Task: estimate the ML-r²SCAN result for a dilute Ta impurity in Ca (space group P6$_{3}$/mmc).
Answer: dissolution energy from the elemental solute 1.80 eV

Q: What does ML-r²SCAN give for a dilute V impurity in Pd?
A: The dissolution energy from the elemental solute is -1.54 eV.